formula & space group & case & functional & electron work function [eV] \\
\hline
Ti$_{4}$BBi$_{2}$ & I4/mcm & (1 0 1) surface & ML-r²SCAN & 4.01 \\